Surrogate-model predictions for real and hypothetical materials:

HfTi3O8 [P-1], N on O's site by ML-HSE (remark: further charges may be stable) => (+1/0) defect level above the top of the valence band 1.51 eV
GaNbO4 [P2/c], interstitial Nb by ML-HSE (remark: further charges may be stable) => (+1/0) defect level above the top of the valence band 3.84 eV
Cu2S3Si [Cmc21], magnesium replacing copper (Mg_Cu) by ML-r2SCAN with HSE06 band edges (remark: further charges may be stable) => (+1/0) defect level above the top of the valence band 2.16 eV
CaO2Sn [Pnma], calcium vacancy (V_Ca) by ML-HSE (remark: further charges may be stable) => (+1/0) defect level above the top of the valence band 0.21 eV
MgRb6S4 [P63mc], chlorine replacing sulfur (Cl_S) by ML-r2SCAN+rVV10 with HSE06 band edges (remark: further charges may be stable) => (+1/0) defect level above the top of the valence band 2.88 eV
C20H14O2 [P-1], sulfur replacing oxygen (S_O) by ML-r2SCAN+rVV10 with HSE06 band edges (remark: further charges may be stable) => (+1/0) defect level above the top of the valence band 0.25 eV
BaZnTe2O7 [Ama2], Cl on O's site by ML-HSE (remark: further charges may be stable) => (+1/0) defect level above the top of the valence band 2.64 eV
ErNaO2 [C2/c], nitrogen replacing oxygen (N_O) by ML-r2SCAN with HSE06 band edges (remark: further charges may be stable; 4f levels left out) => (+1/0) defect level above the top of the valence band 1.33 eV
Cs2Th2BeCuTe6 [P21], Te on Cu's site by ML-r2SCAN+rVV10 with HSE06 band edges (remark: further charges may be stable) => (+1/0) defect level above the top of the valence band 0.63 eV
O6Sc3Y [P21/m], nitrogen replacing oxygen (N_O) by ML-r2SCAN with HSE06 band edges (remark: further charges may be stable) => (+1/0) defect level above the top of the valence band 1.39 eV
AgHg2GaS4 [I-42m], In on Hg's site by ML-r2SCAN+rVV10 with HSE06 band edges (remark: further charges may be stable) => (+1/0) defect level above the top of the valence band 1.16 eV
GaLa2N3 [C2/c], arsenic replacing gallium (As_Ga) by ML-HSE (remark: further charges may be stable) => (+1/0) defect level above the top of the valence band 1.99 eV
SSe5W3 [Cmc21], arsenic replacing tungsten (As_W) by ML-HSE (remark: further charges may be stable) => (+1/0) defect level above the top of the valence band 0.21 eV
InAl3Te6 [P32], N on Te's site by ML-HSE (remark: further charges may be stable) => (+1/0) defect level above the top of the valence band 0.15 eV
Mg4P6N12S [I-43m], Si on N's site by ML-HSE (remark: further charges may be stable) => (+1/0) defect level above the top of the valence band 3.37 eV
Hf2MgO5 [Cmcm], aluminum replacing magnesium (Al_Mg) by ML-r2SCAN with HSE06 band edges (remark: further charges may be stable) => (+1/0) defect level above the top of the valence band 5.50 eV
GaInO3 [R-3], hydrogen in an interstitial position (H_i) by ML-r2SCAN with HSE06 band edges (remark: further charges may be stable) => (+1/0) defect level above the top of the valence band 3.40 eV
AlNbO8Sr4 [P21/c], lithium replacing strontium (Li_Sr) by ML-HSE (remark: further charges may be stable) => (+1/0) defect level above the top of the valence band 0.57 eV
MgZnO2 [Pmc21], Ho on Mg's site by ML-HSE (remark: further charges may be stable; 4f levels left out) => (+1/0) defect level above the top of the valence band 3.79 eV
LiPrS2 [Amm2], interstitial Li by ML-HSE (remark: further charges may be stable; 4f levels left out) => (+1/0) defect level above the top of the valence band 1.92 eV
HfSe3Tl2 [P21/m], tin replacing thallium (Sn_Tl) by ML-r2SCAN+rVV10 with HSE06 band edges (remark: further charges may be stable) => (+1/0) defect level above the top of the valence band 0.88 eV
CaB2C2 [I4/mcm], La on Ca's site by ML-r2SCAN with HSE06 band edges (remark: further charges may be stable) => (+1/0) defect level above the top of the valence band 0.94 eV
Ag8GeS6 [Pna21], hydrogen in an interstitial position (H_i) by ML-r2SCAN with HSE06 band edges (remark: further charges may be stable) => (+1/0) defect level above the top of the valence band 1.53 eV
GeO4Pt [C2/m], oxygen self-interstitial (O_i) by ML-HSE (remark: further charges may be stable) => (+1/0) defect level above the top of the valence band 0.83 eV
Ga3N3OZn [P1], chromium replacing zinc (Cr_Zn) by ML-r2SCAN with HSE06 band edges (remark: further charges may be stable) => (+1/0) defect level above the top of the valence band 2.23 eV
Ag2AlLaS4 [I222], lanthanum-on-silver antisite defect (La_Ag) by ML-HSE (remark: further charges may be stable) => (+1/0) defect level above the top of the valence band 1.09 eV
Ga3HgSbTe4 [R3m], Pm on Ga's site by ML-r2SCAN+rVV10 with HSE06 band edges (remark: further charges may be stable; 4f levels left out) => (+1/0) defect level above the top of the valence band 0.01 eV
AgCd2InSe4 [I-42m], Sn on In's site by ML-HSE (remark: further charges may be stable) => (+1/0) defect level above the top of the valence band 1.21 eV
H2NO3RbS [Pbca], rubidium-on-oxygen antisite defect (Rb_O) by ML-r2SCAN with HSE06 band edges (remark: further charges may be stable) => (+1/0) defect level above the top of the valence band 4.42 eV
CdO6V2 [C2/m], fluorine replacing oxygen (F_O) by ML-HSE (remark: further charges may be stable) => (+1/0) defect level above the top of the valence band 1.99 eV
ordered GaGeSe0.5S0.5 [R3m], sulfur self-interstitial (S_i) by ML-r2SCAN+rVV10 with HSE06 band edges (remark: further charges may be stable) => (+1/0) defect level above the top of the valence band 0.01 eV
As4Ba2Sr [Fdd2], carbon replacing arsenic (C_As) by ML-HSE (remark: further charges may be stable) => (+1/0) defect level above the top of the valence band 0.71 eV